Estimates, from a fitted model

Columns: ML-estimated electron work function [eV]; ML-estimated formation energy [eV/atom]; ML-estimated atomic volume [Å³]
Ti2Ge | 3.82 -0.65 16.18
Sr0.91La0.09B6 (#221) | 2.93 -0.47 10.65
PO2 | 5.25 -2.2 13.53
VRhC2 | 4.60 -0.19 9.91
CuCIN | 4.90 0.20 22.6
TlBi0.2Sb0.8Te2 | 4.77 -0.23 32.9
CoTe0.47S1.41 | 4.97 -0.45 16.08
Mg1.85Sn0.15Ga2 | 3.85 -0.20 19.53
NiB6 (#221) | 5.40 -0.08 7.56
Na0.01Li0.99TlO2 | 5.65 -1.3 12.07
Ag2P4O11 | 5.76 -2.0 12.87
RbHS | 3.57 -0.9 25.3
In2Te2S | 4.98 -0.52 32.1
S2Se8Sn3Sr4 | 4.77 -1.3 27.7
NaSc2O4 | 4.28 -3.3 12.02
Ca2Ti | 2.88 0.05 32.9